Estimates, from a fitted model

# ML-estimated volume per atom [Å³]; ML-estimated highest phonon frequency [wavenumbers]
Sr2La2W3S11 | 22.7 420
Fe₂SrSi₂ | 17.30 390
PtLi₅C₄SO₃F₃ | 13.45 1700
C₂S₂NI | 24.1 2100
Ba₄LaGe₃BiSe₁₃ | 29.7 300
BaP2H4S4 | 19.52 1900
In₅Gd₃O₁₂ | 13.73 650
Mo₃Ga₇Dy | 16.33 290
ScCeP₃S₂O₁₇ | 13.71 1400
Ca2MgAs2 | 25.3 290
Rh₅AgO₅Br₄H₄F | 14.58 1900
ZrORu | 13.12 440
SB0.9C0.1 | 15.52 1200
V₂Nb₂C₃ | 11.21 710
Mo₃NiS₄ | 16.25 430
Mn₆AgCl₆ | 21.1 320
Tl₂ZrBaS₄ | 27.1 330
Cu₃Yb₂P₄ | 16.22 380
Au2Ge | 17.47 190
LiCdN | 11.94 420
SrZn₂Ga₂O₆ | 12.79 750
MoAl₂C₄Br₇O₄ | 25.0 1700
Ag3CrF6 | 13.68 560
CrPRh | 13.19 410
PrSbS₄ | 24.3 390
Ag₂NdRbS₃ | 24.7 290
ReTb₃O₃ | 15.82 510
TbGeRu | 18.71 250
InBaKSi₂O₇ | 14.41 1000
Sr2Zn2Ga2Sn2Cr7O22 | 10.85 750
Zn₄Er₈Ca₅O₂₁ | 12.75 670
V₆Ag₂O₁₃ | 11.84 910